Estimated by a model fitted to DFT

According to estimated HSE06, a C_Si-Nb_Si pair in beta-Si₃N₄ has an E_bind (C_Si⁴⁻ + Nb_Si¹⁻ ⇌ (C_Si–Nb_Si)⁵⁻, energy released on pairing) of 0.67 eV. According to ML-predicted HSE06, C on Ti's site next to N on O's site in anatase TiO2 in I41/amd has an E_bind (C_Ti⁰ + N_O⁵⁺ ⇌ (C_Ti–N_O)⁵⁺, energy released on pairing) of 2.59 eV.